According to ML-r2SCAN with HSE06 band edges, the ScZn12/F-terminated diamond (111) metal-semiconductor junction (remark: this method failed a lab check) has a φBp of 4.58 eV.
According to ML-r2SCAN with HSE06 band edges, the IrGe/AlN (000-1) metal-semiconductor junction (remark: this method failed a lab check) has a φBp of 2.82 eV.
At the ML-r2SCAN with HSE06 band edges level, the CoAl/GaN (0001) metal-semiconductor junction (remark: this method failed a lab check) shows a φBp of 2.33 eV.
At the ML-r2SCAN with HSE06 band edges level, the Cr3Ge/Cd2SeTe (110) metal-semiconductor junction (remark: this method failed a lab check) shows a φBp of 1.21 eV.
At the ML-r2SCAN with HSE06 band edges level, CaSi on H-terminated diamond(111) (remark: this method failed a lab check) shows a φBp of 1.58 eV.
According to ML-r2SCAN with HSE06 band edges, the Ti2Cu3/GaN (000-1) metal-semiconductor junction (remark: this method failed a lab check) has a φBp of 2.62 eV.
According to ML-r2SCAN with HSE06 band edges, the WIr/ZnTe (001) metal-semiconductor junction (remark: this method failed a lab check) has a φBp of 0.51 eV.
At the ML-r2SCAN with HSE06 band edges level, PdTe2 on ZnSe(110) (remark: this method failed a lab check) shows a φBp of 1.02 eV.
According to ML-r2SCAN with HSE06 band edges, NbPt2 on Si(110) (remark: this method failed a lab check) has a φBp of 0.47 eV.
According to ML-r2SCAN with HSE06 band edges, the MgB2/F-terminated diamond (110) metal-semiconductor junction (remark: this method failed a lab check) has a φBp of 4.49 eV.
At the ML-r2SCAN with HSE06 band edges level, the V3Rh/β-Ga2O3 (-201) metal-semiconductor junction (remark: this method failed a lab check) shows a φBp of 4.40 eV.
According to ML-r2SCAN with HSE06 band edges, the IrSn/3C-SiC (001) metal-semiconductor junction (remark: this method failed a lab check) has a φBp of 1.47 eV.